Surrogate-model predictions

Ru(10-11) on top of CaAg(001)
functional: ML-estimated r²SCAN+rVV10
work of interfacial separation: 2.8 J/m^2